{"formula": "amorphous Ga0.7Ba0.3O1.35/GaN interface", "xc": "ML-r2SCAN with hybrid band edges", "remark": "a learned potential made the glass; this method failed a lab check", "electron barrier [eV]": 0.9}
{"formula": "NaBi2CoO6", "sg": "P3m1, #156", "xc": "ML-HSE06 hybrid DFT", "predicted band gap [eV]": 0.9}
{"formula": "Fe3TaGe2C2", "sg": "P3m1, #156", "xc": "ML-r2SCAN meta-GGA", "predicted band gap [eV]": 0.0}
{"formula": "CuAu (101)/rock salt-type NbC (110)", "xc": "ML-r2SCAN+rVV10", "remark": "this method failed a lab check", "work of separation [J/m²]": 3.0}
{"formula": "Nb2PS10", "sg": "P2_12_12, #18", "xc": "ML-r2SCAN+rVV10", "hole mass [m_e]": 4}
{"formula": "silicon scandium oxynitride glass (Sc/(Si+Sc) = 0.25, N/(N+O) = 0.16)", "xc": "ML-r2SCAN meta-GGA", "remark": "a learned potential made the glass", "formation energy [eV/atom]": -2.7}
{"formula": "Fm-3m NdTe(100) on Cmcm BaZnOS(010)", "xc": "ML-r2SCAN+rVV10 with HSE06 band edges", "remark": "this method failed a lab check; 4f levels left out", "electron barrier [eV]": 0.2}
{"formula": "Ni2Mo3SO10", "sg": "Pbcn, #60", "case": "at 300 K", "xc": "ML-r2SCAN+U", "isotopically pure lattice thermal conductivity [W/(m K)]": 4}
{"formula": "In0.4Ga0.34Zn0.17W0.09O1.55 glass", "xc": "ML-r2SCAN+rVV10", "remark": "a learned potential made the glass", "density [g/cm³]": 6.2}
{"formula": "TiN (001)/Ti-terminated Mn5Si3-type Ti5Si3 (10−11)", "xc": "ML-r2SCAN+rVV10", "remark": "this method failed a lab check", "work of separation [J/m²]": 2.2}
{"formula": "RhGe/AlGaN2 (0001) contact", "xc": "ML-r2SCAN with HSE06 band edges", "remark": "this method failed a lab check", "electron barrier [eV]": 1.8}
{"formula": "BaxSr1−xHfO3 (x = 0.5)/Sr0.5Ca0.5Sn0.25Ti0.75O3 interface, pseudomorphic on SrHf0.75Ti0.25O3(001)", "xc": "an ML model of a dielectric-dependent hybrid + spin-orbit coupling", "remark": "this method failed a lab check", "hole barrier from the first layer into the second [eV]": -0.5}
{"formula": "Si0.6Ta0.26Sc0.14O2.06 glass", "xc": "an ML model of a learned potential", "density [g/cm³]": 3.7}
{"formula": "amorphous TaO2.14P0.24/InGaAs2 interface", "xc": "ML-r2SCAN with hybrid band edges", "remark": "a learned potential made the glass; this method failed a lab check", "electron barrier [eV]": 2.0}
{"formula": "crystalline PbTaC2 gate on amorphous Al2O3", "xc": "ML-r2SCAN meta-GGA", "remark": "a learned potential made the glass; this method failed a lab check", "effective work function [eV]": 4.2}
{"formula": "Au2Ga/BP (001) contact", "xc": "ML-r2SCAN meta-GGA", "interface energy [J/m²]": 0.7}
{"formula": "ZnGa2O4 (100) (Fd-3m)/KTaO3 (100) (Pm-3m) heterojunction", "xc": "ML-r2SCAN+rVV10 with HSE06 band edges", "valence offset (film less substrate) [eV]": -0.7}
{"formula": "WS2 (0001) (P6_3/mmc)/KLaO2 (0001) (R-3m) heterojunction", "xc": "ML-r2SCAN+rVV10 with HSE06 band edges", "valence offset (film less substrate) [eV]": -0.4}
{"formula": "SrYFe4O7", "sg": "P2_1, #4", "xc": "ML-r2SCAN+U", "bulk modulus [GPa]": 119}
{"formula": "CaMg5Ta2O2N6", "sg": "Imm2, #44", "xc": "ML-r2SCAN0", "energy of formation [eV per atom]": -1.7}
{"formula": "AgMn2PSe4", "sg": "Pmn21", "case": "Ag vacancy, in the growth that favours it most", "xc": "ML-r2SCAN with HSE06 band edges", "remark": "further charges may be stable", "formation energy with Fermi level in mid gap [eV]": -0.1}
{"formula": "Cs3SrBiHfTe3", "sg": "P2_1, #4", "xc": "ML-r2SCAN meta-GGA", "mean lattice thermal conductivity with one isotope of each element at 300 K by the Boltzmann equation in r2SCAN [W/(m K)]": 0.26}
{"formula": "Cs2CaMgSb2", "sg": "P-4m2, #115", "case": "(113) surface, from the bulk band edges", "xc": "ML-r2SCAN+rVV10", "ionization potential [eV]": 3.2}
{"formula": "In0.25Al0.1875Ga0.5625N/In0.3125Al0.1875Ga0.5N on GaN(10−10)", "xc": "ML-HSE06 + spin-orbit coupling", "remark": "this method failed a lab check", "electron barrier from the first layer into the second [eV]": -0.2}